Estimates, from a fitted model

Students should remember that Cs₄F₈Pt has an ML-estimated melting point T_m of 879 K.

Students should remember that O₂SeY₂ has an ML-estimated melting point T_m of 2413 K.

Students should remember that PSbSe₃ has an ML-estimated melting point T_m of 719 K.

Students should remember that Se₆Te₂Zr has an ML-estimated melting point T_m of 544 K.

Students should remember that CNaOS has an ML-estimated melting point T_m of 439 K.